Machine-learning estimates for materials that may not exist (not calculations).

Calculations on the monoclinic SrAl4O7(100)/monoclinic ScTaO4(010) interface with ML-r²SCAN+rVV10 with HSE06 band edges yield a VBO (SrAl4O7 − ScTaO4) of 0.53 eV.

Calculations on the interface between Ag(111) and Zr-ended CaZrO3(010) (orthorhombic perovskite structure) with ML-r²SCAN+rVV10 (remark: this method failed a lab check) yield a work of interfacial separation per unit area of 0.90 J m-2.

With ML-r²SCAN+U, we obtain for BaLaBiNiO6 [P1] an estimated band gap E_g of 1.21 eV.

Calculations on a (211) slab of CdIn4Sb4Te [I-4] with ML-r²SCAN+rVV10 yield a surface formation energy of 0.55 J m-2.

Calculations on CoRu3 [Pm-3m] with ML-DFT-r2SCAN yield a B_0 of 283 GPa.

Calculations on the NaTaO3/LaxBi1−xAlO3 (x = 0.5) heterojunction, coherently strained to (001)-oriented SrTiO3 with an ML model of a dielectric-dependent hybrid+SOC (remark: this method failed a lab check) yield a CBO (La0.5Bi0.5AlO3 − NaTaO3) of 0.22 eV.

Calculations on Ga2GeS [I-42d] with ML-r²SCANh yield a static dielectric constant of 14.2.

Calculations on orthorhombic YGe3(010)/defect chalcopyrite ZnAl2Se4(100) with ML-r²SCAN+rVV10 with HSE06 band edges (remark: this method failed a lab check) yield a Schottky barrier height for electrons of 1.41 eV.

Calculations on As4Cu4Hf [I4/m] with ML-DFT-r2SCAN yield a modulus of elasticity in shear of 25.0 GPa.

Calculations on cubic Sc3InN(100)/NaCl-type LiH(100) with ML-r²SCAN+rVV10 with HSE06 band edges (remark: this method failed a lab check) yield a Schottky barrier height for electrons of 0.93 eV.

Calculations on Sc2Ir2O7 [Fd-3m] with ML-DFT-r2SCAN yield an estimated band gap E_g of 0.00 eV.

With ML-DFT-r2SCAN, we obtain for amorphous Si72Ta19Ti9 oxynitride with 39% N (remark: a learned potential made the glass) an estimated electronic gap counting tail states of 2.10 eV.

With ML-DFT-r2SCAN, we obtain for the MgEr/GaP(100) interface an interface energy per unit area of -1.73 J m-2.

Calculations on a (11-20) slab of Cl3TlV [P63cm] with ML-r²SCAN+rVV10 yield an E_vac − E_VBM of 4.82 eV.

With ML-r²SCAN+D4, we obtain for GeSe3Sn [R-3] an E_f of -0.31 eV per atom.

With ML-DFT-r2SCAN, we obtain for Al5HfMnNi [I4mm] a modulus of elasticity in shear of 76 GPa.